Machine-learning estimates, not calculations

| formula | theory | remark | ideal work of separation [J/m2] |
|---|---|---|---|
| LaBi(100)/NbP(001) | ML-estimated r²SCAN+rVV10 | - | 2.66 |
| Pt(110)/cubic ZnS(100) | ML-estimated r²SCAN+rVV10 | this method failed a lab check: work of separation | 2.11 |
| TiB2(10-11)/Ag2SiO3(001) | ML-estimated r²SCAN+rVV10 | this method failed a lab check: work of separation | 2.68 |
| CoAl(111)/Bi4O7(010) | ML-estimated r²SCAN+rVV10 | this method failed a lab check: work of separation | 2.45 |
| interface between Sr(111) and Ta2C(01−12) | ML-estimated r²SCAN+rVV10 | this method has passed no lab check, and failed one on pairs that react | 2.01 |
| Ta2C(01-11)/InP(110) | ML-estimated r²SCAN+rVV10 | this method failed a lab check: work of separation | 1.94 |
| Bi2Ru2O7(100)/NiSi(001) | ML-estimated r²SCAN+rVV10 | - | 3 |
| interface between Hf(0001) and MoSi2(001) | ML-estimated r²SCAN+rVV10 | this method has passed no lab check, and failed one on pairs that react | 4.25 |
| Pm-3m Ti3AlN(110) on P63/mmc Cr2AlC(0001) | ML-estimated r²SCAN+rVV10 | - | 4.91 |
| monoclinic MoO2(010)/SrHg(111) | ML-estimated r²SCAN+rVV10 | - | 1.95 |
| MnPt(110)/TiIr3(110) | ML-estimated r²SCAN+rVV10 | - | 4.61 |
| Cmcm V2B3(010) on Fm-3m Mg2Si(110) | ML-estimated r²SCAN+rVV10 | this method failed a lab check: work of separation | 2.66 |